amorphous In54Si33Ga13 oxide | ML-DFT-r2SCAN (remark: a learned potential made the glass) | static dielectric constant 10.9
tetragonal LaPt2 (I4/mmm) | ML-DFT-r2SCAN | shear modulus 39.2 GPa
Pd5B2 on 4H-SiC(000-1) | ML-r2SCAN with HSE06 band edges (remark: this method failed a lab check) | electron barrier 1.17 eV
amorphous cobalt-iron-boron (72 at.% Co, 13 at.% Fe and 15 at.% B) | ML-DFT-r2SCAN (remark: a learned potential made the glass) | density 8.34 g/cm³